At the ML-r2SCAN meta-GGA level, La3CuO6 (P2/m) shows an εs of 18.7.